Compound; Space group; System; Method; Remark; Result
YAu2; I4/mmm; (112) surface; ML-r2SCAN; -; work function 3.35 eV
scandium oxyhydroxide (ScO(OH)); #11; neutral V_O center, O-rich growth conditions; ML-r2SCAN; -; formation enthalpy 4.21 eV
In2WO6; #1; -; ML-r2SCAN+U+rVV10; -; bulk modulus K 145 GPa
amorphous Hf0.72Zr0.22Al0.06O1.97; -; -; ML-r2SCAN+rVV10; a learned potential made the glass; Young modulus 149 GPa
MgSiAs2(001) deposited on AlInAs2(100) [zincblende (110)]; -; -; ML-r2SCAN+rVV10; this method failed a lab check; ideal work of separation 1.29 J/m²
Fr2SrZrO4; #70; -; ML-r2SCAN; -; heat of formation -2.65 eV atom⁻¹
Sn2SI2(0001) slab; #166; -; ML-r2SCAN+rVV10; -; surface energy 0.11 J/m²
InVO4; I41/amd; Mo on V's site; ML-r2SCAN with HSE06 band edges; further charges may be stable; ε(+/0) − Ev 3.67 eV
largely disordered AuPt electrode on ZrO2, with 7 O/nm² at the interface; -; -; ML-r2SCAN; a learned potential made the glass; unrelaxed work of separation 2.34 J/m²
I10H8Cl2Cu2N2; #14; -; ML-HSE06; -; predicted E_gap 1.51 eV
amorphous Hf0.71Nb0.15B0.14O2; -; -; ML-r2SCAN+rVV10; a learned potential made the glass; Young modulus 126 GPa
InxGa1−xAs (x = 0.125)/AlAs heterojunction, (001) orientation, at the in-plane lattice constant of GaP; -; -; ML-HSE06 + SOC; this method failed a lab check; valence band step from AlAs to In0.125Ga0.875As 0.68 eV
Ca2CoHfO6; P21/c; -; ML-HSE06; -; ε∞ 5.44
Li3PS4; Pmn21; Cu on Li's site; ML-r2SCAN with HSE06 band edges; further charges may be stable; ε(+/0) − Ev 0.63 eV
amorphous S0.34Ga0.28Te0.27Se0.11; -; -; ML-r2SCAN+rVV10; a learned potential made the glass; mass density 4.38 g/cm³
Ti2Co3In; #164; -; ML-r2SCAN; -; predicted E_gap 0.00 eV